crystal  space group  case  functional  remark  result
SrYGa₂Ge₃(001) surface  P4/mmm  -  ML-r2SCAN  -  electron work function 2.79 eV
Li₂VO₃  C2/c  Mo substituting for vanadium (Mo_V)  ML-r²SCAN+rVV10 with HSE06 band edges  further charges may be stable  E(+/0) - E_VBM 1.89 eV
Co₄₂Ni₂₄P₃₄ amorphous alloy  -  -  ML-r2SCAN  a learned potential made the glass  energy of formation -0.31 eV per atom
SiGe(110) with a Pt₂Ge overlayer  -  -  ML-r²SCAN with HSE06 band edges  this method failed a lab check  n-SBH 0.84 eV
V3CuN  P4mm  (110) surface  ML-r2SCAN  -  electron work function 3.98 eV
amorphous SiO₂/HfO₂ with a mixed-oxide dipole layer (50% Be, 50% Yb, 10.9×10¹⁴ cations/cm²)  -  -  ML-r2SCAN  a learned potential made the glass; this method failed a lab check; the HfO2 is largely crystalline  gate threshold voltage shift -0.139 V
CuTiO3  R-3  Si on Ti's site  an ML model of the study of a defect (r²SCAN, against HSE06's band edges)  further charges may be stable  mid-gap defect formation energy in the most favourable chemical-potential limit 1.06 eV
Ba₄Hf₃O₁₀  I4/mmm  Cl substituting for O (ClO)  ML-r²SCAN with HSE06 band edges  further charges may be stable  E(+/0) - E_VBM 5.12 eV
HfO(C₂O₄)  R3̄  (213̄1) slab  ML-r²SCAN+rVV10  -  VBM depth below vacuum 7.19 eV
Nd₄SmGa₄(201) surface  C2/m  -  ML-r2SCAN  -  electron work function 3.02 eV
MgZnGe₂As₄  I4̄  -  ML-r2SCAN  -  shear modulus G 35.2 GPa
Ru2BeAs  P4/mmm  -  ML-r²SCAN+rVV10  -  shear modulus G 112 GPa
(P,Ho)Ox-inserted amorphous SiO₂/HfO₂ (inserted cations: 75% P, 25% Ho)  -  -  ML-r2SCAN  a learned potential made the glass; this method failed a lab check; the HfO2 is largely crystalline  gate threshold voltage shift -0.399 V
BeCl2  Ibam  O on Cl's site  ML-HSE06  further charges may be stable  E(+/0) - E_VBM 1.25 eV
KBaBi(110) surface  F4̄3m  -  ML-r²SCAN+rVV10  -  VBM depth below vacuum 3.08 eV
Sr₂Gd(AlO₃)₂Cl  P1̄  -  ML-r2SCAN  without LO-TO splitting  highest optical phonon frequency at Γ 865 cm⁻¹
amorphous Sc43In31Te26  -  -  ML-r²SCAN+rVV10  a learned potential made the glass  Young's modulus 54 GPa
P  P-1  interstitial H, in the growth that favours it most  ML-r²SCAN+rVV10 with HSE06 band edges  further charges may be stable  midgap formation energy 1.29 eV
amorphous 33.3Al₂O₃–51.9MgO–14.8La₂O₃ (mol%)  -  -  ML-r2SCAN  a learned potential made the glass  ΔEf -3.15 eV per atom
Cs₃W₂Cl₉(101̄0) surface  P6₃/mmc  from the bulk band edges  ML-r²SCAN+U+rVV10  -  VBM depth below vacuum 5.40 eV
Ca₂NiTeO₆  P2₁/c  Te–Ni antisite pair, charge: 0  ML-r²SCAN+U  -  energy cost of swapping two nearby atoms 4.09 eV
Mn₂CoAs₃  P6₃/mmc  -  ML-r2SCAN  -  formation energy per atom -0.34 eV per atom
Sc₂Zr₂O  Fd3̄m  Sc–Zr antisite pair, charge: 0  ML-r²SCAN+rVV10  -  energy cost of swapping two nearby atoms 0.17 eV
Au(110)/Pd₇Se₂(101̄) stack  -  -  ML-r²SCAN+rVV10  this method failed a lab check  work of separation 2.40 J/m²